Estimates, from a fitted model

# ML-estimated volume per atom [Å³]; ML-estimated room-temperature thermal conductivity [W/(m K)]; ML-estimated Debye temperature [K]
CuV2FeO7 is 12.76, 2.51, 410
Cu(BF4)F is 12.07, 2.74, 304
Rb2W2Se7 is 30.0, 0.86, 129
HfCrAgS4 is 20.0, 1.02, 243
La0.58Y0.42FeAsO is 16.87, 3.08, 331
GdVB4 [Pbam] is 10.27, 12.9, 739
MgCoSnO4 is 11.29, 5.9, 520
ErSnPt is 21.0, 18.2, 252
Hf4ZnClO4 is 14.37, 6.7, 336
KCaPH2O5 is 12.02, 1.33, 424
ErNiAs2 is 17.67, 10.4, 277
Sr2Ir2Au is 22.8, 17.1, 190
RbMgAlH6 is 12.41, 3.20, 424
AgHgSeI is 30.7, 0.290, 101
Ba4Sb20B3 is 30.2, 1.70, 181
K2SrZrSi2O7Cl2 is 17.21, 1.64, 402